ML estimates (not first-principles results)

Compound; Symmetry; Functional; Remark; Result
(01-12)-oriented Sr2NiZn surface; #160; ML-RPBE; -; RPBE Ead(CO) -1.38 eV
amorphous Al41Ta34Hf25 oxide; -; ML-r2SCAN+rVV10; a learned potential made the glass; formation energy -3.27 eV per atom